Within ML-r²SCAN, the (121) surface of SrFe2Si2 (Pnma) is found to have a surface energy of 1.19 J/m². Within ML-HSE06, AsNp3S12Sb2 (I4mm) is found to have an estimated band gap of 1.39 eV. melilite-type Be2Dy2GeO7 (evaluated at temperature T = 300 K) was studied in ML-r²SCAN, where its isotopically pure lattice thermal conductivity equals 5.2 W/(m K). Within ML-r²SCAN+U, GdO18Se4Tl4V (P1) is found to have an electronic permittivity of 3.55. the HfRu/Si (111) interface was studied in ML-r²SCAN, where its interface energy equals 0.85 J/m². amorphous Si5Ge3Se84Te8 was studied in ML-r²SCAN+rVV10 (remark: a learned potential made the glass), where its density equals 4.23 g/cm³. the largely disordered AlPb/ZrO2 interface, interfacial oxygen 2 nm⁻² was studied in ML-r²SCAN (remark: a learned potential made the glass), where its unrelaxed work of separation equals 2.37 J/m². the (010) O7Ta2Zr surface (C2/m) (from the bulk band edges) was studied in ML-r²SCAN, where its ionization potential equals 7.15 eV. Within ML-r²SCAN+rVV10, I4/mmm ZrH2(101) on Cmc21 Si2N2O(110) (remark: this method failed a lab check) is found to have a work of separation of 1.85 J/m². Fm-3m CaSe(100) on P-4m2 AlInP2(100) [zincblende (110)], fit 2 was studied in ML-r²SCAN+rVV10 with HSE06 band edges, where its valence offset (film less substrate) equals -0.43 eV. amorphous SiO2/HfO2 with an oxide layer of 75% B and 25% Sc was studied in ML-r²SCAN (remark: a learned potential made the glass; this method failed a lab check; the HfO2 is largely crystalline), where its threshold shift equals -0.187 V. the Pt3Sn/6H-SiC (0001) interface was studied in ML-r²SCAN with HSE06 band edges (remark: this method failed a lab check), where its electron barrier equals 1.56 eV. Within ML-r²SCAN+rVV10, a TaRu (110)/BaSnO3 (110) junction, fit 2 (remark: this method failed a lab check) is found to have a work of separation of 3.27 J/m². Within ML-r²SCAN, As6O25Si5 (Pnnm) is found to have a static dielectric constant of 6.07. Within ML-r²SCAN, the (101) surface of La6In (Pnma) is found to have an adsorption energy of H by r2SCAN of -1.01 eV. Within ML-r²SCAN, glassy Al0.84Mg0.09Sr0.07O1.3N0.08 (remark: a learned potential made the glass) is found to have a static dielectric constant of 9.0. Within ML-r²SCAN with HSE06's shift, glassy HfO2-TiO2-ZrO2 (molar ratio 62:19:19) (remark: a learned potential made the glass; this method failed a lab check) is found to have an estimated Tauc gap of 4.36 eV. Sr3VO4(PO4) (R3) was studied in ML-r²SCAN, where its electronic permittivity equals 3.06. Ag2CuSc (I4/mmm) was studied in ML-r²SCAN, where its shear modulus equals 34.2 GPa. Within ML-r²SCAN, glassy SiO2–MgO–Y2O3 (73.4 mol% SiO2, 20.2 mol% MgO, 6.4 mol% Y2O3) (remark: a learned potential made the glass) is found to have a formation energy of -3.02 eV/atom. Within ML-r²SCAN+U, the (210) Rh2S6Te surface (P42/mnm) is found to have a surface energy of 0.50 J/m². amorphous Ge30Ag11Se34Te25 was studied in ML-r²SCAN with HSE06's shift (remark: a learned potential made the glass; this method failed a lab check), where its estimated Tauc gap equals 0.67 eV. Within ML-RPBE, the (10-10) Al9PtSr surface (P63/mmc) is found to have an adsorption energy of CO by RPBE of -0.54 eV. glassy Al0.68B0.32O0.78N0.48 was studied in ML-r²SCAN+rVV10 (remark: a learned potential made the glass), where its Young's modulus equals 160 GPa.